Estimates, from a fitted model

# ML-estimated formation enthalpy per atom [eV atom⁻¹]; ML-estimated volume per atom [Å³ per atom]; ML-estimated highest phonon frequency ω_max [cm-1]; ML-estimated T_m [K]
Fe4CO4 = -1.31 10.38 928 1442
Cs2MoSe4 = -0.95 37.0 361 932
MnTe3SeS6 = -0.17 25.2 386 624
BaBi = -1.05 42.2 105 1361
La0.95Ce0.05Al5.86 = -0.30 20.3 370 1432
Cu2Ru = 0.13 12.45 254 1447
F3P = -2.43 17.53 908 184
Mg3Os2 = -0.04 17.05 364 1542
Nd5Zn3 (P63/mcm) = -0.28 27.5 136 1023
AlHS2 = -0.90 18.56 1986 864
InGe = 0.03 25.0 187 471
La3Mn9Mo2Ir2 = -0.22 17.71 276 1407
Mn2Ag = 0.04 15.84 251 1384
Nd2OsO5 = -2.81 13.79 708 2123
Ce2VN3 = -1.65 13.76 616 2167
Ge3Sb2Te4S4 = -0.25 26.7 321 811
WN0.882C0.098 = -0.27 10.48 728 2389
GdFeS3 = -1.45 19.33 366 1491
Ba0.888Pb0.222S = -1.98 30.9 242 1748
GaNi2Tb = -0.54 16.30 251 1419
TlCd3Sb2H3 = 0.06 21.1 1062 534
V9Au = -0.07 14.11 318 1780
CdMn = -0.01 18.06 195 1168
InTlBr4 = -1.00 34.2 201 568